# Values estimated by a neural network for materials that may not exist

With ML-HSE06, we obtain for a-Si₆As₅Se₈₉ (remark: a learned potential made the glass) an estimated gap without tail states of 2.29 eV.
With ML-r²SCAN, we obtain for a-(SiO₂)₀.₇₁₂(SrO)₀.₁₄₇(MgO)₀.₀₉₄(La₂O₃)₀.₀₄₇ (remark: a learned potential made the glass) an estimated gap with tail states of 4.42 eV.
Calculations on a-Si₂₂As₅₂Te₁₇S₉ with ML-r²SCAN+D3 (remark: a learned potential made the glass) yield an estimated gap without tail states of 1.39 eV.
Calculations on amorphous As90Ta10 oxide with ML-r²SCAN (remark: a learned potential made the glass) yield an estimated gap with tail states of 3.27 eV.
Calculations on a-(MgO)₀.₈₅₇(Al₂O₃)₀.₁₄₃ with ML-HSE06 (remark: a learned potential made the glass) yield an estimated gap with tail states of 4.46 eV.
Calculations on a-Si₀.₄₈Y₀.₄₂Ta₀.₁O₁.₀₃₈N₀.₅₃₅ with ML-HSE06 (remark: a learned potential made the glass) yield an estimated gap with tail states of 4.02 eV.
Calculations on a-(SiO₂)₀.₇₇₃(Al₂O₃)₀.₁₉₆(La₂O₃)₀.₀₃₁ with ML-r²SCAN (remark: a learned potential made the glass) yield an estimated gap with tail states of 4.40 eV.
With ML-r²SCAN, we obtain for amorphous Si52Al33Y8La7 oxynitride with 6% N (remark: a learned potential made the glass) an estimated gap with tail states of 3.89 eV.